Predictions of a model fitted to DFT for known or invented materials

Calculations on a (010)-oriented CrVO4·H2O surface (C2/c) (from the bulk band edges) with ML-HSE06 yield an ionization potential of 7.2 eV. Calculations on a (0001)-oriented surface of HgCdCl2 (mercury cadmium chloride) (R-3m) (from the bulk band edges) with ML-HSE06 yield an ionization potential of 6.7 eV.